All values below are estimates from a machine-learned model of what the named method would give, not calculations or measurements. Some random noise has been added.

This section concerns a single Sb atom replacing Si at the buried interface of NbC-covered Si(001) (remark: an idealized interface), whose energy of segregation (dopant at the optimal interface site minus dopant in the semiconductor) in ML-estimated r2SCAN is -1.04 eV.
The ML-estimated r2SCAN result for the energy of segregation (dopant at the optimal interface site minus dopant in the semiconductor) of the WSi2/Si(001) interface with Zr at an interstitial site (remark: an idealized interface) is about -2.4 eV.
Entry for Au2Ga on Si(001) with the Be_Si substitutional defect at the interface (remark: an idealized interface): ML-estimated r2SCAN interface segregation energy = about -1.14 eV.
With ML-estimated r2SCAN, the interfacial segregation energy for a substitutional Bi atom at the boundary between Si(111) and a film of YIn (relaxed from COD 1539397) (remark: an idealized interface) is -2.05 eV.
The value we adopt for the ML-estimated r2SCAN dopant segregation energy (best interface site relative to the semiconductor interior, negative if the interface is preferred) of the Sc_i defect at the buried interface of VGe2-covered SiGe(110) (remark: an idealized interface) is about -2.7 eV.
